Machine-learning estimates, not calculations

{"compound": "TiC", "space_group": "Fm-3m", "system": "He migration by the interstitial mechanism, rock-salt", "method": "surrogate r2SCAN", "activation energy for migration [eV]": 1.02}